At the ML-r2SCAN level, the (011) surface of Cs2Pr2Zr2V3OsO18 in P-1 (from the bulk band edges) (remark: 4f levels left out) shows an electron affinity (EA) of 4.50 eV.
At the ML-HSE06 level, the (0 0 1) face of MoRbS₂ in P2₁/m (from the bulk band edges) shows an electron affinity (EA) of 0.51 eV.
According to ML-HSE06, the (1 1 0) face of Se₅Sr₃Zr in C2/c (from the bulk band edges) has an electron affinity (EA) of 3.13 eV.
At the ML-r2SCAN level, the (1 0 0) face of CaO₅Ti₂ in Cmcm (from the bulk band edges) shows an electron affinity (EA) of 3.19 eV.
According to ML-HSE06, the (1 1 3) face of BiNaO₆Ti₂ in Amm2 (from the bulk band edges) has an electron affinity (EA) of 2.92 eV.
According to ML-r²SCAN+rVV10, the (112̄0) face of SSe₂Sr₃ in P3m1 (from the bulk band edges) has an electron affinity (EA) of 2.06 eV.
At the ML-r²SCAN+rVV10 level, the (2 0 1̄) face of Cs₂Se₃Si in C2/m (from the bulk band edges) shows an electron affinity (EA) of 1.82 eV.
According to ML-HSE06, the (0 1 0) face of CaMgO₆Si₂ in C2/c (from the bulk band edges) has an electron affinity (EA) of 1.67 eV.
According to ML-HSE06, the (1 1 0) face of Al₂K₂SSe₃ in C2 (from the bulk band edges) has an electron affinity (EA) of 1.22 eV.
At the ML-HSE06 level, the (0 1 0) face of O₈P₂V₂Zn in Cmm2 (from the bulk band edges) shows an electron affinity (EA) of 2.12 eV.
At the ML-r2SCAN level, the (1 0 1) face of Lu₄O₁₂Sc₃Y in P1̄ (from the bulk band edges) shows an electron affinity (EA) of 1.12 eV.
According to ML-r2SCAN, the (1 0 0) face of Ag₄BaF₆ in Pnma (from the bulk band edges) has an electron affinity (EA) of 4.29 eV.
According to ML-r²SCAN+rVV10, the (20-23) surface of HfHg2I6 in P-3m1 (from the bulk band edges) has an electron affinity (EA) of 4.29 eV.
At the ML-HSE06 level, the (0 0 1) face of Ba₂FeO₅Sc in P2₁/m (from the bulk band edges) shows an electron affinity (EA) of 1.55 eV.
At the ML-r²SCAN+U level, the (1 0 2) face of Ca₂ClFeO₃ in P4/nmm (from the bulk band edges) shows an electron affinity (EA) of 2.21 eV.
According to ML-HSE06, the (0 0 1) face of Ba₂O₅S in C2/m (from the bulk band edges) has an electron affinity (EA) of 1.07 eV.